* junction between Si$_{0.625}$Ge$_{0.25}$Sn$_{0.125}$ and AlAs, (001) orientation, at the in-plane lattice constant of GaAs: ML-HSE06 with spin–orbit coupling (remark: this method failed a lab check) valence-band offset (Si$_{0.625}$Ge$_{0.25}$Sn$_{0.125}$ minus AlAs) 0.84 eV
* glassy In$_{0.57}$Al$_{0.28}$Zn$_{0.12}$Si$_{0.03}$O$_{1.455}$: ML-r2SCAN+rVV10 (remark: a learned potential made the glass) formation energy per atom (E$_{form}$) -2.20 eV/atom
* monoclinic niobium(IV) oxide (NbO$_{2}$) [C2/m], (001) slab: ML-DFT (r2SCAN) surface energy σ 0.90 J/m2
* trigonal SrPdTeO$_{6}$ [P312]: ML-DFT (r2SCAN) optical dielectric constant calculated with r2SCAN 4.47
* monoclinic CuAlTeSe [Cc], Al vacancy diffusion, ion charge: 1, path: the easiest: ML-HSE06 on a learned potential's paths diffusion energy barrier 1.18 eV
* Rb3LaPb7Se12 [Immm], (103) surface: ML-r2SCAN+rVV10 surface energy σ 0.36 J/m2
* Cu3AsP4 [P-43m]: ML-DFT (r2SCAN) electron-phonon resistivity at 300 K 30.8 μΩ·cm
* triclinic potassium lithium titanium oxide K$_{2}$Li$_{2}$TiO$_{4}$ [P$\bar{1}$]: ML-DFT (r2SCAN) total (electronic + ionic) dielectric constant 8.3
* glassy Si$_{0.83}$Sr$_{0.09}$Mg$_{0.08}$O$_{1.83}$: an ML model of a learned potential density 2.45 g/cm³
* monoclinic Hg(AsF$_{6}$)F [P2$_{1}$/c]: ML-r2SCAN+rVV10 hole effective mass 6.9 m0
* triclinic rubidium silver ruthenium fluoride RbAg$_{2}$Ru$_{3}$F$_{12}$ [P$\bar{1}$]: ML-DFT (r2SCAN) estimated band gap 0.04 eV
* rhombohedral NaTi$_{2}$SbO$_{6}$ [R3]: ML-DFT (r2SCAN) (remark: without LO-TO splitting) top zone-centre optical mode 765 cm⁻¹